Surrogate-model predictions

Crystal & Symmetry & Case & Theory & Binding energy for K$_{\mathrm{i}}^{+1}$ + O$_{\mathrm{i}}^{+1}$ ⇌ (K$_{\mathrm{i}}$–O$_{\mathrm{i}}$)$^{+2}$ (isolated defects minus complex) [eV] \\
\hline
monoclinic HfO2 & P21/c & interstitial K next to interstitial O & ML-HSE06 hybrid DFT & 0 \\